Estimated by a model fitted to DFT

ML-estimated r2SCAN+rVV10 predicts that Al3Sc(111) on Nb2C(01−11) (anti-CdI2 structure) (remark: this method has passed no lab check, and failed one on pairs that react) has a work of separation of 3.1 J/m².
ML-estimated r2SCAN+rVV10 gives the Au (001)/baddeleyite-type ZrO₂ (111) interface (remark: this method failed a lab check: a work of adhesion's change between two substrates) a work of separation of 0.7 J/m².
ML-estimated r2SCAN+rVV10 gives cubic ScPdSb (110) grown on chalcopyrite AgAlTe₂ (110) a work of separation of 1.5 J/m².
ML-estimated r2SCAN+rVV10 gives Im-3m Ra(110) on P42/mnm ZnF2(100) (remark: this method failed a lab check: work of separation) a work of separation of 1.6 J/m².
ML-estimated r2SCAN+rVV10 predicts that hexagonal NbB₂ (0001) grown on CdI2-type PdTe₂ (0001) has a work of separation of 2.8 J/m².
ML-estimated r2SCAN+rVV10 predicts that tetragonal Sn (110) grown on tetragonal ZrAl₃ (001) has a work of separation of 1.7 J/m².
ML-estimated r2SCAN+rVV10 predicts that Pm-3m TiRe(110) on Fd-3m LiGa(111) has a work of separation of 2.7 J/m².
ML-estimated r2SCAN+rVV10 gives Immm Sr2PdO3(101) on Fm-3m CaF2(111) a work of separation of 0.7 J/m².
ML-estimated r2SCAN+rVV10 predicts that Fm-3m HoS(100) on P63/mcm Nb5N6(0001) has a work of separation of 1.6 J/m².
ML-estimated r2SCAN+rVV10 gives Cmme Pb2OClF(010) on Pnma NdScO3(101) a work of separation of 0.9 J/m².
ML-estimated r2SCAN+rVV10 gives α-Ti₃SiC₂ (0001) grown on hexagonal Re (101̄1) a work of separation of 5.7 J/m².
ML-estimated r2SCAN+rVV10 gives cubic LuRh₂ (111) grown on rutile-type IrO₂ (100) a work of separation of 5.3 J/m².
ML-estimated r2SCAN+rVV10 predicts that body-centered cubic Nb (110) grown on tetragonal MoB (001) has a work of separation of 5.1 J/m².
ML-estimated r2SCAN+rVV10 gives hexagonal WC (101̄0) grown on B1 MgO (100) (remark: this method failed a lab check: work of separation) a work of separation of 1.2 J/m².
ML-estimated r2SCAN+rVV10 predicts that cubic YB₁₂ (111) grown on fcc Cu (100) has a work of separation of 3.9 J/m².
ML-estimated r2SCAN+rVV10 gives bct In (110) grown on hexagonal Nb₃Se₄ (101̄0) a work of separation of 1.3 J/m².